Surrogate-model predictions

formula	method	W_sep [J/m^2]
bismuth indate (100)/strontium stannate (001)	ML-estimated r2SCAN+rVV10	2.52